Estimates, from a fitted model

For each compound: ML-estimated band gap energy [electron-volts]; ML-estimated volume per atom [Å³ per atom]; ML-estimated bulk modulus [GPa]; ML-estimated thermal conductivity k [W/(cm K)]; ML-estimated linear thermal expansion coefficient [10⁻⁶/K]
Li0.5Na2.5Sb: 1.2 26.9 23.0 0.0158 28.6
Bi0.5Sb1.5Te4Pb: 0.22 32.4 39.8 0.0085 17.3
K2TeS4: 2.2 28.5 16.8 0.0096 29.8
Cu1.71Li0.09S: 1.7 15.49 81 0.0094 17.8
In0.97Ga0.03As: 0.43 27.7 59 0.130 5.2
Ti2Si2S7: 1.3 20.5 32.4 0.0248 12.7
Sr2Li3V7O21: 2.8 13.44 48.8 0.0189 10.4
Ca0.68Sm1.32CoO4: 1.7 12.12 149 0.0228 11.0
Li0.4Co0.94Mn0.06O2 [R-3m]: 1.1 9.61 121 0.071 13.7
Cu0.4Ag1.6MnGeS4: 2.2 21.4 63 0.0063 6.8
Nb0.69Re0.23Sb0.92O4: 2.1 13.84 66 0.0159 8.0
Ag9PbGa0.54Sb8.46S19: 1.6 23.0 31.7 0.00367 17.3
CsGd4AuS2Cl12: 3.0 26.8 31.9 0.0068 19.5
SrTiSeS2: 0.45 22.4 60 0.0068 18.8
K2PdBr6: 1.6 30.1 16.2 0.0078 41.2
Ca0.03Mg0.97GeN2 [Pna21]: 4.1 11.87 157 0.201 4.6
Ga1.92Sn0.08O3 [C2/m]: 4.8 10.63 181 0.101 5.9
Ca2MgAs2: 1.7 25.3 46.6 0.0217 14.2
Be0.5Zn0.5O [P63mc]: 5.3 9.09 175 0.248 6.8
Cs1.9Rb0.1DyCl5: 6.7 34.4 15.9 0.0064 33.4
Al3AsP2: 2.2 21.2 84 0.292 3.8
Ca4Nd2V2In2O15: 3.1 13.56 112 0.0211 9.3
Zn1.4Cd0.6HgS3: 2.0 22.4 65 0.0118 5.6
Nb2Al4Ge2Co13O28: 2.7 10.50 172 0.0268 9.9
Ga1.94Cu0.06O3 [C2/m]: 4.4 10.50 188 0.122 5.9
Hg3PS4Cl: 2.6 23.8 32.9 0.00482 21.2
BaP6: 1.8 23.8 26.1 0.0232 13.2
Cu2Sn0.58Si0.42S3: 1.4 19.08 76 0.0165 9.7
Sr3B2N4: 3.5 16.40 72 0.0328 11.9
Cs2Ag3Sb3O7: 2.7 20.5 27.0 0.0083 20.1
Cs2SnTeO6: 3.4 16.80 66 0.0280 17.0
Lu2.88Nd0.12NbO7: 3.8 12.82 145 0.0102 9.0